Approximate values from a learned model for possibly hypothetical materials (not first-principles results).

When Ca2Ir2Zn3Al (C2/m) is calculated with ML-r2SCAN meta-GGA, the bulk modulus is 75 GPa.
We ran ML-r2SCAN meta-GGA on LaTa5Zn4CoCu2 (R3) and found that its bulk modulus is 141 GPa.
When Eu2AlV14Cu2Sb3 (P-3m1) is calculated with ML-r2SCAN meta-GGA, the bulk modulus is 93 GPa.
We ran ML-r2SCAN meta-GGA on Nd2PtO4 (Cmce) and found that its bulk modulus is 151 GPa.